Every entry in this file is a machine-learned estimate of what the listed functional would return, not a calculated or measured result. Some random noise has been added.

In this work, the pair stabilization energy (energy saved by combining two neutral defects into a neutral complex) for a single Ge atom replacing Al and the B_i defect in adjacent positions in the Al2O3 (C2/m) lattice at the estimated HSE06 level is 1.9 eV.
The estimated HSE06 data give the complex binding energy (sum of the two neutral formation energies minus that of the neutral pair) for a single Pd interstitial and one Na atom in place of a host Zn atom on neighbouring sites in ZnS (F-43m) as 2.8 eV.
Entry for the 1NN complex of Li occupying one Si site with substitutional Na on the Zr site in ZrSiO4 (I41/amd): estimated HSE06 neutral binding energy (referenced to the two isolated neutral defects, positive if pairing is favoured) = 2.21 eV.
For As at a site normally held by Se directly beside an added Zr atom on top of the layer in monolayer WSe2, the neutral complex binding energy expected from estimated HSE06 is 0.9 eV.
Here the pair stabilization energy (energy saved by combining two neutral defects into a neutral complex) for a vacancy left by a missing O atom next to the vanadium interstitial in orthorhombic Si2N2O is given by estimated HSE06 as about 2.8 eV.
Estimated HSE06 | a complex of Sc at an interstitial site and Nb occupying one Zn site at nearest-neighbour separation in ZnS (F-43m) | neutral binding energy (referenced to the two isolated neutral defects, positive if pairing is favoured) | 1.8 eV
